interface of GaPSb (Sb fraction 0.8125) with InAlP (In fraction 0.25) on a (001) In0.9375Al0.0625P substrate
functional: ML-HSE06 + SOC
remark: this method failed a lab check
VBO (GaP0.1875Sb0.8125 relative to In0.25Al0.75P): 1.26 eV

interface of InGaAs (In fraction 0.75) with AlAsP (P fraction 0.125) on a (001) GaAs substrate
functional: ML-HSE06 + SOC
remark: this method failed a lab check
VBO (In0.75Ga0.25As relative to AlAs0.875P0.125): 0.86 eV

interface of GaAsSb (Sb fraction 0.125) with In0.3125Al0.4375Ga0.25As on a (110) GaAs substrate
functional: ML-HSE06 + SOC
remark: this method failed a lab check
VBO (GaAs0.875Sb0.125 relative to In0.3125Al0.4375Ga0.25As): 0.31 eV

interface of InGaSb (In fraction 0.1875) with AlAsSb (Sb fraction 0.9375) on a (001) InAs substrate
functional: ML-HSE06 + SOC
remark: this method failed a lab check
VBO (In0.1875Ga0.8125Sb relative to AlAs0.0625Sb0.9375): 0.56 eV